In place of calculations or measurements, all entries below give a machine-learned model's estimate of what the named method would yield. Some random noise has been added.

Density functional theory with ML-HSE06 puts the interstitial trapping energy for a single BV defect in Ge (Fd-3m) after capturing a single Ti interstitial (remark: all defects neutral) at 4.1 eV.
We report the ML-r2SCAN bulk-to-interface segregation energy for Sb on the Si sublattice at the plane of contact between Lu3Si5 and Si(111) (remark: an idealized interface) as -1.0 eV.
At the ML-HSE06 level, the neutral-state binding energy for one Li atom in an interstitial position next to Sb at a site normally held by O in fluorite CeO2 is 1.9 eV.
According to ML-r2SCAN, the best-site segregation energy (interface minus semiconductor interior) for the Er3Si5/Si(110) heterointerface hosting Pt at an interstitial site (remark: an idealized interface) equals about -3.2 eV.
For an interface holding 3.9 atoms of O per square nanometre between Mo(110) and ScPO4(100) (zircon structure) (remark: this method failed a lab check: a work of adhesion's change between two substrates), ML-r2SCAN+rVV10 gives the interfacial work of separation (both surfaces relaxed, impurity retained by the one that binds it more strongly) as 1.24 J/m².
At the ML-r2SCAN+rVV10 level, the relaxed interfacial work of separation for 4H-type SiC(11-20) covered first with S at 6.5 atoms per nm² and then with Cu(001) (remark: this method failed its lab check) is about 1.33 J/m².
Turning to an interstitial Hf atom at the junction of amorphous B0.9Hf0.1O1.55 and Si(001) (remark: an idealized interface; a learned potential made the glass), the ML-r2SCAN segregation energy (energy change on moving the dopant from inside the semiconductor to its most stable interface site) amounts to -1.0 eV.
Our ML-HSE06 estimate of the defect-pair binding energy for the nearest-neighbour pair of the Ti interstitial and Pd at an interstitial site in HfSiO4 (I41/amd) (remark: all defects neutral) is about 1.6 eV.
With ML-r2SCAN+rVV10, the relaxed film-substrate work of separation for the NiAl(110)-on-WB(110) (α-MoB structure) interface carrying N at a coverage of 1/3 ML (remark: this method has passed no lab check, and failed one on pairs that react) is about 2.6 J/m2.
Estimated neutral-pair binding energy (positive when the pair is more stable than its separate neutral parts) for bulk 2H-WS2 containing Ru at an interstitial site and substitutional Ru on the W site as nearest neighbours (ML-HSE06): 1.0 eV.
Density functional theory with ML-HSE06 puts the pair binding strength (energy by which the neutral pair lies below its separate neutral constituents) for SiGe, ordered as zinc blende (the real alloy is random) with Nb occupying one Si site sitting right next to substitutional H on the Si site at about 2.1 eV.
The incremental binding energy (separate cluster and interstitial minus the combined complex, all neutral) that ML-HSE06 assigns to an interstitial Cr atom attached to the vacancy-dopant cluster Te4V in Ge is 0.95 eV.
We report the ML-r2SCAN segregation energy (minimum dopant energy over interface sites minus its energy within the semiconductor) for the YB2/Si(001) heterointerface hosting an extra Ru atom between lattice sites (remark: an idealized interface) as about -2.9 eV.
If you need the sequential binding energy (energy with which the preformed neutral cluster holds one further neutral interstitial) for a vacancy with one Sb on neighbouring lattice sites in Ge (Fd-3m) after capturing the N interstitial, ML-HSE06 gives 2.6 eV.
